Ca₂MgAsP in P3̄m1 / ML-DFT (r2SCAN) / ZPE: 35.7 meV atom⁻¹
TlMnS2O7 in C2 / ML-r2SCAN+U / ZPE: 84 meV atom⁻¹
PtGa₂SiS₆ in P4̄ / ML-r2SCAN+rVV10 / ZPE: 47.5 meV atom⁻¹
Mg₂SiP₄ in Pnma / ML-DFT (r2SCAN) / ZPE: 51.4 meV atom⁻¹
dicesium oxide in Fm3̄m / ML-r2SCAN+rVV10 / ZPE: 20.3 meV atom⁻¹
MgBeSiO₄ in Pc / ML-DFT (r2SCAN) / ZPE: 99 meV atom⁻¹
Cs₂Ag₂GeS₄ in Fddd / ML-DFT (r2SCAN) / ZPE: 28.4 meV atom⁻¹
Ag9SnAs2S12 in I-42m / ML-DFT (r2SCAN) / ZPE: 30.5 meV atom⁻¹
rubidium cadmium nitride (RbCdN) in P4/nmm / ML-r2SCAN+rVV10 / ZPE: 34.1 meV atom⁻¹
KCdCl₃(CN)₆ in Pmm2 / ML-DFT (r2SCAN) / ZPE: 99 meV atom⁻¹
KAu3Se2 in P-3m1 / ML-r2SCAN+rVV10 / ZPE: 19.0 meV atom⁻¹
yttrium monotelluride in Pnma / ML-DFT (r2SCAN) / ZPE: 21.3 meV atom⁻¹
GeSnO₃ in P2₁/m / ML-r2SCAN+rVV10 / ZPE: 64.8 meV atom⁻¹
PtRu3 in P-6m2 / ML-DFT (r2SCAN) / ZPE: 31.6 meV atom⁻¹
vanadium niobium oxide (VNbO₄) in Cmmm / ML-r2SCAN+U / ZPE: 69.9 meV atom⁻¹
Cu₂HgSiSe₃S in Cm / ML-DFT (r2SCAN) / ZPE: 32.1 meV atom⁻¹
Cu₅Ge₂O₈F₂ in P2₁/c / ML-DFT (r2SCAN) / ZPE: 64.9 meV atom⁻¹
FeRh(CN)₆ in Fm3̄m / ML-DFT (r2SCAN) / ZPE: 109 meV atom⁻¹
Si2HN3 in Cmc21 / ML-DFT (r2SCAN) / ZPE: 148 meV atom⁻¹
calcium iridium oxide (CaIr₂O₆) in Pnma / ML-DFT (r2SCAN) / ZPE: 67.8 meV atom⁻¹
GaRuO4 in P2/c / ML-DFT (r2SCAN) / ZPE: 73.9 meV atom⁻¹
BaSrInAgBiAu in Fddd / ML-r2SCAN+rVV10 / ZPE: 15.2 meV atom⁻¹
AcNdF6 in Pnma / ML-r2SCAN+rVV10 / ZPE: 44.2 meV atom⁻¹
HBi₂O₃F in P2₁/m / ML-r2SCAN+rVV10 / ZPE: 86 meV atom⁻¹
francium magnesium hydride (FrMgH₃) in I222 / ML-DFT (r2SCAN) / ZPE: 105 meV atom⁻¹
Ge₄S₃ in R3̄m / ML-r2SCAN+rVV10 / ZPE: 30.7 meV atom⁻¹
copper zinc gallium sulfide (Cu₂ZnGa₂S₅) in Cm / ML-DFT (r2SCAN) / ZPE: 39.7 meV atom⁻¹
Ce2AlCu2 in P4/mbm / ML-DFT (r2SCAN) / ZPE: 22.8 meV atom⁻¹
lanthanum iridium silicide (LaIrSi) in P2₁3 / ML-DFT (r2SCAN) / ZPE: 32.0 meV atom⁻¹
magnesium strontium zirconium oxide (MgSr₂Zr₃O₉) in P1̄ / ML-DFT (r2SCAN) / ZPE: 60.6 meV atom⁻¹
La-Zr-Cu-Pd compound LaZrCu₂Pd₂ in P4₂/mcm / ML-DFT (r2SCAN) / ZPE: 22.9 meV atom⁻¹
manganese cadmium sulfide (MnCdS₃) in P2/m / ML-r2SCAN+rVV10 / ZPE: 38.1 meV atom⁻¹